Estimated by a model fitted to DFT

At the surrogate hybrid DFT (HSE06) level, a nearest-neighbor Br_O–Ga_Al pair in alpha-Al2O3 [R-3c] shows a complex binding energy (positive = bound) for Br_O^+2 + Ga_Al^0 → (Br_O-Ga_Al)^+2 of 0.22 eV. At the estimated hybrid DFT (HSE06) level, a nearest-neighbor W_Hf–W_Hf pair in baddeleyite-type HfO2 shows a complex binding energy (positive = bound) for W_Hf^-1 + W_Hf^-1 → (W_Hf-W_Hf)^-2 of 0.15 eV. According to estimated DFT (r2SCAN), vacancy-mediated Se diffusion on the N sublattice in hexagonal BN (charge state 0) has a migration barrier of 6 eV. At the estimated hybrid DFT (HSE06) level, Be on Si's site next to a vacancy of Si in α-quartz SiO2 [P3221] shows a complex binding energy (positive = bound) for Be_Si^-2 + V_Si^-2 → (Be_Si-V_Si)^-4 of -1.55 eV. At the ML-hybrid DFT (HSE06) level, Mo on Ga's site next to interstitial Na in wurtzite GaN [P63mc] shows a complex binding energy (positive = bound) for Mo_Ga^0 + Na_i^+1 → (Mo_Ga-Na_i)^+1 of 0.26 eV. At the ML-predicted hybrid DFT (HSE06) level, a nearest-neighbor Be_Al–La_Al pair in AlN shows a complex binding energy (positive = bound) for Be_Al^0 + La_Al^+1 → (Be_Al-La_Al)^+1 of 0.89 eV. According to ML-predicted hybrid DFT (HSE06), a nearest-neighbor Cl_C–S_C pair in 4H-CSi [P6_3mc] has a complex binding energy (positive = bound) for Cl_C^0 + S_C^0 → (Cl_C-S_C)^0 of 0.72 eV. At the ML-hybrid DFT (HSE06) level, a nearest-neighbor As_Sn–Sc_Sn pair in rutile O2Sn [P4_2/mnm] (remark: shallow levels aren't counted) shows a transition level ε(+2/+1) measured from the VBM of 0.08 eV.